Ir (Fm-3m, cubic), Ca at infinite dilution | ML-r2SCAN | heat of solution from its element 0.84 eV
Cd4Te3S (R3m, rhombohedral), S self-interstitial (S_i), in the growth regime where the defect forms most readily | ML-r2SCAN+rVV10 with HSE06 band edges (remark: further charges may be stable) | formation energy with Fermi level in mid gap 1.43 eV
cubic InAs (110) on top of cubic CaS (100) | ML-r2SCAN+rVV10 with HSE06 band edges | valence offset (film less substrate) 1.23 eV
PbPuTiO6 (P-31c, trigonal) | ML-HSE06 | electronic permittivity 5.32
CsZnVO4 (Pnma, orthorhombic), (001) slab, from the bulk band edges | ML-HSE06 | ionization potential 7.04 eV
Sr3Mn4Sn3 (Ibam, orthorhombic) | ML-HSE06 | estimated band gap 0.07 eV
AgCuBeSiTe4 (I-4), interstitial Sr | an ML model of the study of a defect (r2SCAN, against HSE06's band edges) (remark: further charges may be stable) | defect's formation energy in mid-gap, under the growth that favours it 3.56 eV
Zn3Te2Se (Cc, monoclinic), substitutional C on the Te site (CTe), in the growth regime where the defect forms most readily | ML-r2SCAN+rVV10 with HSE06 band edges (remark: further charges may be stable) | formation energy with Fermi level in mid gap 3.15 eV